Surrogate-model predictions

When Fm$\bar{3}$m LaN(100) grown on P6$_3$/mmc BN(0001) is calculated with ML-r2SCAN+rVV10, the separation work is 0.4 J m-2.
We ran ML-r2SCAN+rVV10 on P$\bar{3}$m1 Ni$_2$In$_3$(10$\bar{1}$0) grown on P6$_3$/mcm Ti$_5$Si$_3$(10$\bar{1}$0) and found that its separation work is 3.4 J m-2.
When Cmcm ScSi(010) on P-3m1 Hf2N2S(01-11) is calculated with ML-r2SCAN+rVV10 (remark: this method failed a lab check: work of separation), the separation work is 1.2 J m-2.
When Pnma Ni$_2$Ge(001) grown on I4$_1$/a CaWO$_4$(001) is calculated with ML-r2SCAN+rVV10 (remark: this method failed a lab check: work of separation), the separation work is 0.9 J m-2.
When Fddd TiSi$_2$(111) grown on Pnnm InS(010) is calculated with ML-r2SCAN+rVV10 (remark: this method failed a lab check: work of separation), the separation work is 1.3 J m-2.
When Pnma YScO$_3$(001) grown on Pnma CaH$_2$(011) is calculated with ML-r2SCAN+rVV10, the separation work is 1.6 J m-2.
When I4$_1$/a SrMoO$_4$(001) grown on Cmcm InPO$_4$(011) is calculated with ML-r2SCAN+rVV10, the separation work is 1.2 J m-2.
When MoN(10$\bar{1}$0) covered by Ce(111) is calculated with ML-r2SCAN+rVV10 (remark: this method has passed no lab check, and failed one on pairs that react), the ideal work of separation (W$_{sep}$) is 3.2 J m-2.